Estimated by a model fitted to DFT

At the ML-predicted HSE06 level, the As_Si-Cr_i complex in 4H-SiC (remark: shallow levels aren't counted) shows a +2/+1 level relative to the VBM of 1.79 eV.
According to estimated HSE06, a complex of Na occupying one Hf site and S substituting for O at nearest-neighbour separation in monoclinic HfO2 (remark: shallow levels aren't counted) has a +1/-1 thermodynamic level (from VBM) of 2.42 eV.